ML-r2SCAN with HSE06 band edges gives the H_i defect in Cd2Na14O9 [#147] (in the growth that favours it most) (remark: further charges may be stable) a formation energy (charge +1, Fermi level at VBM) of -1.42 eV.
ML-r2SCAN with HSE06 band edges predicts that the H_i defect in Ga6Ge5 [#167] (in the growth that favours it most) (remark: further charges may be stable) has a formation energy (charge +1, Fermi level at VBM) of 1.12 eV.
ML-r2SCAN+rVV10 with HSE06 band edges predicts that interstitial H in AgMg2InTe4 [I-42m] (in the growth that favours it most) (remark: further charges may be stable) has a formation energy (charge +1, Fermi level at VBM) of 0.80 eV.
ML-r2SCAN with HSE06 band edges gives the Ge_Bi defect in orthorhombic Ta2Bi2CaO9 (in the growth that favours it most) (remark: further charges may be stable) a formation energy (charge +1, Fermi level at VBM) of -0.58 eV.
ML-r2SCAN with HSE06 band edges predicts that Al on Zn's site in Mn2ZnBeSe4 [I-42m] (in the growth that favours it most) (remark: further charges may be stable) has a formation energy (charge +1, Fermi level at VBM) of -1.37 eV.
ML-r2SCAN with HSE06 band edges predicts that Mg on Zn's site in MgZnS2 [I-42d] (in the growth that favours it most) (remark: further charges may be stable) has a formation energy (charge +1, Fermi level at VBM) of 0.10 eV.
ML-r2SCAN with HSE06 band edges predicts that Cl on S's site in Be2CdZnS4 [I-42m] (in the growth that favours it most) (remark: further charges may be stable) has a formation energy (charge +1, Fermi level at VBM) of -1.22 eV.
ML-r2SCAN+rVV10 with HSE06 band edges predicts that the O_Bi defect in Bi2CdBa2 [#36] (in the growth that favours it most) (remark: further charges may be stable) has a formation energy (charge +1, Fermi level at VBM) of 1.87 eV.
ML-r2SCAN with HSE06 band edges gives the Sr_Ag defect in AgGeAsS [#160] (in the growth that favours it most) (remark: further charges may be stable) a formation energy (charge +1, Fermi level at VBM) of 1.26 eV.
ML-r2SCAN with HSE06 band edges predicts that H vacancy in C14H12O3 [P-1] (in the growth that favours it most) (remark: further charges may be stable) has a formation energy (charge +1, Fermi level at VBM) of 0.25 eV.
ML-r2SCAN with HSE06 band edges gives the Sn_In defect in TiIn2O5 [#62] (in the growth that favours it most) (remark: further charges may be stable) a formation energy (charge +1, Fermi level at VBM) of -3.01 eV.
ML-r2SCAN with HSE06 band edges predicts that the Mg_Cu defect in Cu2AgPSe4 [#121] (in the growth that favours it most) (remark: further charges may be stable) has a formation energy (charge +1, Fermi level at VBM) of 0.36 eV.
ML-r2SCAN with HSE06 band edges predicts that In on Sn's site in Pb3SnO5 [P21] (in the growth that favours it most) (remark: further charges may be stable) has a formation energy (charge +1, Fermi level at VBM) of 1.03 eV.
ML-r2SCAN+rVV10 with HSE06 band edges gives the H_i defect in K2NiF4-type CdRb2Cl4 (in the growth that favours it most) (remark: further charges may be stable) a formation energy (charge +1, Fermi level at VBM) of -1.00 eV.
ML-r2SCAN+rVV10 with HSE06 band edges predicts that Sm on Bi's site in Bi2Se3 [R-3m] (in the growth that favours it most) (remark: further charges may be stable) has a formation energy (charge +1, Fermi level at VBM) of 0.75 eV.
ML-r2SCAN with HSE06 band edges gives the Hf_Sn defect in SnCuEr3S7 [#173] (in the growth that favours it most) (remark: further charges may be stable) a formation energy (charge +1, Fermi level at VBM) of 0.90 eV.
ML-r2SCAN+rVV10 with HSE06 band edges gives Al on Mg's site in AgMg2InSe4 [I-42m] (in the growth that favours it most) (remark: further charges may be stable) a formation energy (charge +1, Fermi level at VBM) of -0.97 eV.
ML-r2SCAN with HSE06 band edges gives the N_Si defect in Ca3SiO [#74] (in the growth that favours it most) (remark: further charges may be stable) a formation energy (charge +1, Fermi level at VBM) of 2.21 eV.
ML-r2SCAN+rVV10 with HSE06 band edges predicts that the S_i defect in PtSbPS4 [#12] (in the growth that favours it most) (remark: further charges may be stable) has a formation energy (charge +1, Fermi level at VBM) of 0.89 eV.
ML-r2SCAN with HSE06 band edges predicts that the In_Cd defect in Ga2Zn3CdAg2S8 [#1] (in the growth that favours it most) (remark: further charges may be stable) has a formation energy (charge +1, Fermi level at VBM) of -1.27 eV.
ML-r2SCAN with HSE06 band edges predicts that the N_O defect in AlSr2BaO4F [#140] (in the growth that favours it most) (remark: further charges may be stable) has a formation energy (charge +1, Fermi level at VBM) of 0.29 eV.
ML-r2SCAN with HSE06 band edges gives Sc on Y's site in Y3ONSe2 [C2/m] (in the growth that favours it most) (remark: further charges may be stable) a formation energy (charge +1, Fermi level at VBM) of 0.35 eV.
ML-r2SCAN with HSE06 band edges predicts that Se vacancy in ZnBeSe2 [Cmc21] (in the growth that favours it most) (remark: further charges may be stable) has a formation energy (charge +1, Fermi level at VBM) of 1.34 eV.
ML-r2SCAN+rVV10 with HSE06 band edges gives the Nb_Hf defect in TiHf2S6 [#12] (in the growth that favours it most) (remark: further charges may be stable) a formation energy (charge +1, Fermi level at VBM) of -0.40 eV.
ML-r2SCAN with HSE06 band edges gives the As_F defect in AsSe6IF6 [#13] (in the growth that favours it most) (remark: further charges may be stable) a formation energy (charge +1, Fermi level at VBM) of 2.17 eV.
ML-r2SCAN+rVV10 with HSE06 band edges gives the Bi_Si defect in GaSr2SiP [#11] (in the growth that favours it most) (remark: further charges may be stable) a formation energy (charge +1, Fermi level at VBM) of 0.41 eV.
ML-r2SCAN with HSE06 band edges gives the Mg_Nb defect in Nb2Mg2O7 [#2] (in the growth that favours it most) (remark: further charges may be stable) a formation energy (charge +1, Fermi level at VBM) of 2.94 eV.
ML-r2SCAN with HSE06 band edges gives the O_i defect in MoMgO4 [#13] (in the growth that favours it most) (remark: further charges may be stable) a formation energy (charge +1, Fermi level at VBM) of 1.83 eV.
ML-r2SCAN with HSE06 band edges predicts that the Sm_Ba defect in TiBa2O4 [#14] (in the growth that favours it most) (remark: further charges may be stable) has a formation energy (charge +1, Fermi level at VBM) of -3.73 eV.
ML-r2SCAN with HSE06 band edges gives the N_S defect in PtS [#131] (in the growth that favours it most) (remark: further charges may be stable) a formation energy (charge +1, Fermi level at VBM) of 3.44 eV.
ML-r2SCAN+rVV10 with HSE06 band edges predicts that the F_S defect in LaPS4 [#142] (in the growth that favours it most) (remark: further charges may be stable) has a formation energy (charge +1, Fermi level at VBM) of -0.42 eV.
ML-r2SCAN with HSE06 band edges predicts that Tb on Cu's site in Cu3VSe4 [P-43m] (in the growth that favours it most) (remark: further charges may be stable) has a formation energy (charge +1, Fermi level at VBM) of 1.65 eV.